Machine-learning estimates, not calculations

- LaN(100) with a ScRh₃(110) overlayer: ML-predicted r2SCAN+rVV10 (remark: this method failed a lab check: work of separation) ideal work of separation 3.1 J m-2
- SnO₂(101) with a Cr₂AlC(0001) overlayer: ML-predicted r2SCAN+rVV10 (remark: this method failed a lab check: work of separation) ideal work of separation 3.8 J m-2